crystal, symmetry, case, method, result
BaSrNi4V4O16, I-4c2, -, ML-r²SCAN+U shifted to the HSE06 gap, Abbe number 23
Hf2MgW18O59, "Cm, monoclinic", at 300 K, ML-r2SCAN, wavenumber below which vibrational modes carry 90% of the heat current 257 cm^-1
Cu2TiIn, "Fm-3m, cubic", -, ML-r2SCAN, colour parameter L* 68
KBaBr3, P3221, -, ML-r²SCAN+rVV10, second-order elastic constant C12 16 GPa
Y6Sc2Ge, "P42/mnm, tetragonal", -, ML-r2SCAN, minimum unscreened plasma frequency 1.1 eV
CaYAgLa, P4mm, -, ML-r2SCAN, percentage of solar radiation absorbed by an opaque slab 38 %
BaRhSn2, "Cmcm, orthorhombic", -, ML-r2SCAN, cohesive energy with SOC 4.0 eV/atom
Ti3CrBa4, "Cmmm, orthorhombic", -, ML-r2SCAN, abs(P(E_F)) 0 %
CeZn, Cmcm, -, ML-r2SCAN, logarithmic volume derivative of the magnetic moment 1.1
CaIn2Ga2, "I4/mmm, tetragonal", -, ML-r2SCAN, Young's modulus 38 GPa
LaMgZn3CrS7, "R32, rhombohedral", -, ML-r2SCAN, E_coh 3.9 eV/atom
Sc2ZrMnHf2Al3, "Amm2, orthorhombic", -, ML-r2SCAN, interband ε_2 at 1.25 eV 32
LaRhZn2Al, "Imm2, orthorhombic", -, ML-r2SCAN, reflectivity for light of wavelength 650 nm 65 %
Sr10Mn13C18, "I-43m, cubic", -, ML-r2SCAN, total DOS at the Fermi energy 0.17 per eV per atom
Cu7Sn, I4/mcm, -, ML-r2SCAN, shear-wave speed c_s 2.2 km/s
Fe7Al8, Cmmm, -, ML-r2SCAN, T_MFA 1040 K